## ML MoTe2/Pb(111)
ML-r2SCAN+rVV10 results
work per unit area to rigidly separate the interface: 0.43 J m-2